ML-r²SCAN+rVV10 with HSE06 band edges predicts that Si on Ga's site in Ga2TeS2 (Cc) (in the growth that favours it most) (remark: further charges may be stable) has a formation energy at the VBM for charge state +1 of -0.45 eV.

ML-r²SCAN+rVV10 with HSE06 band edges gives P at the Si position in SiSe2 (Ibam, #72) (in the growth that favours it most) (remark: further charges may be stable) a formation energy at the VBM for charge state +1 of -0.35 eV.

ML-r²SCAN with HSE06 band edges gives Sn on Al's site in Al2Ga4S9 (P-3c1) (in the growth that favours it most) (remark: further charges may be stable) a formation energy at the VBM for charge state +1 of -1.06 eV.

ML-r²SCAN+rVV10 with HSE06 band edges gives Er at the Hg position in cadmium mercury sulfide (CdHg3S4) (P-4m2, #115) (in the growth that favours it most) (remark: further charges may be stable) a formation energy at the VBM for charge state +1 of 0.00 eV.

ML-r²SCAN with HSE06 band edges predicts that Te at the Sb position in half-Heusler YNiSb (in the growth that favours it most) (remark: further charges may be stable) has a formation energy at the VBM for charge state +1 of 0.15 eV.

ML-r²SCAN+rVV10 with HSE06 band edges predicts that F at the Te position in mercury cadmium telluride (HgCdTe2) (P-4m2, #115) (in the growth that favours it most) (remark: further charges may be stable) has a formation energy at the VBM for charge state +1 of 0.75 eV.

ML-r²SCAN with HSE06 band edges gives a La-on-Al antisite in lithium lanthanum aluminum oxide (LiLaAl4O8) (Fddd, #70) (in the growth that favours it most) (remark: further charges may be stable) a formation energy at the VBM for charge state +1 of 1.94 eV.

ML-r²SCAN+rVV10 with HSE06 band edges predicts that Br at the Se position in lead selenide (PbSe) (Fm-3m, #225) (in the growth that favours it most) (remark: further charges may be stable) has a formation energy at the VBM for charge state +1 of -0.46 eV.

ML-r²SCAN with HSE06 band edges gives a vacant Te site in Be2TeSe (I-42d, #122) (in the growth that favours it most) (remark: further charges may be stable) a formation energy at the VBM for charge state +1 of 2.16 eV.

ML-r²SCAN with HSE06 band edges gives N at the O position in Ca2GdTaO6 double perovskite (in the growth that favours it most) (remark: further charges may be stable) a formation energy at the VBM for charge state +1 of 0.54 eV.

ML-r²SCAN with HSE06 band edges gives a P interstitial in Al4As3P (I-43m, #217) (in the growth that favours it most) (remark: further charges may be stable) a formation energy at the VBM for charge state +1 of 2.43 eV.

ML-r²SCAN+rVV10 with HSE06 band edges gives a S-on-Bi antisite in Bi2Se2S (R3m, #160) (in the growth that favours it most) (remark: further charges may be stable) a formation energy at the VBM for charge state +1 of 0.69 eV.